# Predictions of a model fitted to DFT for materials that may not exist

Mg3Ti on a-ZrO2, with 7 O/nm² at the interface; ML-r²SCAN (remark: a learned potential made the glass; this method failed a lab check); effective work function: 3.50 eV
GaAs1−xSbx (x = 0.8125)/In0.6875Ga0.3125As0.5Sb0.5 heterostructure, (001) orientation, at the in-plane lattice constant of GaSb; ML-HSE06 + spin-orbit coupling (remark: this method failed a lab check); hole barrier from the first layer into the second: 0.15 eV
amorphous Mo51La40Al9 oxynitride with 20% N; ML-r2SCAN+rVV10 (remark: a learned potential made the glass); formation energy: -2.72 eV/atom
Ge/Si0.21875Ge0.65625Sn0.125 on Si0.875Ge0.125(001); ML-HSE06 + spin-orbit coupling (remark: this method failed a lab check); electron barrier from the first layer into the second: -0.20 eV